Estimates for ideal, clean interfaces

| Compound | Theory | Remark | Interfacial work of separation [J m⁻²] |
|---|---|---|---|
| Ir(001) coating on MnP-structured PdSi(011) | ML-estimated r2SCAN+rVV10 | this method has passed no lab check, and failed one on pairs that react | 4.43 |
| film of RuO2(110) on KLaS2(0001) | ML-estimated r2SCAN+rVV10 | this method failed a lab check: work of separation | 0.53 |
| film of Rh(110) on β-Co(111) | ML-estimated r2SCAN+rVV10 | - | 4.4 |
| film of Ca(111) on V3Si(100) | ML-estimated r2SCAN+rVV10 | - | 2.25 |